(101) YTaSn surface (space group #129) by ML-RPBE => nitrogen adsorption energy calculated with the RPBE functional -2.22 eV
(100) Au2Pt3Zr surface (space group #123) by ML-r²SCAN => electron work function 4.87 eV
SrMg6Ti4MnAl8 (space group #164) by ML-r²SCAN => formation energy -0.20 eV/atom
CaAl2O4 (space group Fd-3m), interstitial O by ML-HSE (remark: further charges may be stable) => (0/-) CTL above the VBM 3.03 eV
KTaO3/AgTaO3 on Sr0.5Pb0.5HfO3(001) by an ML model of a dielectric-dependent hybrid+SOC (remark: this method failed a lab check) => valence band discontinuity ΔEv (positive if higher in KTaO3) -0.42 eV
(301) Zr2Ti3BN4 surface (space group #12) by ML-r²SCAN => electron work function 2.91 eV
Bi2Au (space group #139) by ML-PBEsol+SOC => room-temperature resistivity 25.0 μΩ-cm
MnOs–a-HfO2 interface by ML-r²SCAN (remark: a learned potential made the glass) => unrelaxed work of separation 2.50 J m⁻²
4H-SiC(000-1) with a VCoSi overlayer by ML-r2SCAN with HSE06 band edges (remark: this method failed a lab check) => n-type SBH 1.45 eV
(201) PtGeTe surface (space group #198) by ML-r2SCAN+rVV10 => electron work function 4.83 eV
AlF3 (space group #167), H_{i} by ML-r2SCAN with HSE06 band edges (remark: further charges may be stable) => (0/-) CTL above the VBM 7.59 eV
ZrPtO4 (space group #141) by ML-HSE => high-frequency dielectric constant ε∞ 6.05
Mg (space group #194), dilute Al impurity by ML-r²SCAN => E_sol relative to the pure solute element -0.04 eV
1L-α-In2Se3 (tetrahedral In down) supported on PtTe by ML-r2SCAN+rVV10 with HSE06 band edges (remark: this method failed a lab check) => n-type SBH 0.75 eV
amorphous Te48Y35Zr17 oxide by ML-r²SCAN (remark: a learned potential made the glass) => static dielectric constant 17.5
MnCd3Pb4I8Br8 (space group P3) by ML-r2SCAN+rVV10 => valence-band hole effective mass 2.32 m0
MgNiBi4 (space group #63) by ML-r2SCAN+rVV10 => estimated VBM–CBM gap 0.00 eV
CaTe(100) [Fm-3m]/LaOBr(001) [P4/nmm] interface by ML-r2SCAN+rVV10 with HSE06 band edges => valence band discontinuity ΔEv (positive if higher in CaTe) 3.12 eV
monolayer Sb2Te3 on Cu3Au(111) by ML-r2SCAN+rVV10 with HSE06 band edges (remark: this method failed a lab check) => n-type SBH -0.26 eV
amorphous Si0.61Sc0.29Sr0.1O1.46N0.2 by ML-r²SCAN (remark: a learned potential made the glass) => estimated energy gap including band tails 3.64 eV
Cs3RbTl2I6 (space group Imm2) by ML-HSE => estimated VBM–CBM gap 3.83 eV
(010) MgGeN2 surface (space group #33), from the bulk band edges by ML-HSE => ionization potential 6.37 eV
Gd3Os (space group Pnma), (021) surface by ML-r²SCAN => surface energy 1.04 J m⁻²
Ta(Pd) alloy at 500 K by ML-r²SCAN => free energy of solute segregation to grain boundaries -0.55 eV